Machine-learning estimates, not calculations

- film of SrZrO3(110) (Pm-3m) on Ba3Nb2O8(01-12) (R-3m): estimated r2SCAN+rVV10 interfacial work of separation 1.24 J/m^2